* GdHICl (P6₃mc, no. 186): ML-r²SCAN+rVV10 predicted band-gap energy 2.98 eV
* MgIn2O4 (C2): ML-DFT (r2SCAN) electronic dielectric permittivity ε_el (r2SCAN meta-GGA) 3.93
* Cu₆As (P6₃/m, no. 176): ML-DFT (r2SCAN) predicted band-gap energy 0.00 eV
* Be in Au at 750 K: ML-DFT (r2SCAN) grain boundary segregation free energy -0.52 eV
* MgMn2Pt9 (P4/mmm): ML-DFT (r2SCAN) predicted band-gap energy 0.00 eV
* GaSiSb (P3, no. 143), (0001) surface plane: ML-RPBE adsorption energy of atomic hydrogen at the GGA-RPBE level 0.04 eV
* Ag₃Sn(001) [Pmmn]/Ni₂Ge(100) [Pnma] stack: ML-r²SCAN+rVV10 (remark: this method failed a lab check) work of separation 2.27 J m-2
* Nb₂Y₃Si₃ (P6₃/mcm, no. 193), Nb_Y–Y_Nb double antisite, charge: 0: ML-DFT (r2SCAN) total energy change on exchanging the positions of two nearby atoms 2.14 eV
* Br₆Co₂Te₇ (P1̄, no. 2), (102̄) surface plane: ML-DFT (r2SCAN) VBM depth below vacuum 5.67 eV
* Pt₂ScTa (Cmcm, no. 63), (001) surface plane: ML-DFT (r2SCAN) WF 4.18 eV
* Sb₂Se₂S homobilayer: ML-r²SCAN+rVV10 (remark: this method failed a lab check) work of separation 0.297 J m-2
* PdBiLaS₅ (Pmc2₁, no. 26), (111) surface plane: ML-RPBE surface energy σ 0.31 J m-2
* Hf2Cr2Cu2B2W (P1): ML-DFT (r2SCAN) formation energy per atom -0.27 eV atom⁻¹
* MgGe₂Se₅ (I4̄2d, no. 122): ML-r²SCAN+rVV10 compression modulus 25.5 GPa
* Mo₂B(211) [I4/mcm]/BaHCl(001) [P4/nmm] interface: ML-r²SCAN+rVV10 with HSE06 band edges (remark: this method failed a lab check) barrier height Φ_Bn 1.57 eV
* a-Si–Sb–Se (10 at.% Si, 21 at.% Sb and 69 at.% Se): ML-r²SCAN+D3 (remark: a learned potential made the glass) formation energy per atom (ΔE_f) -0.20 eV atom⁻¹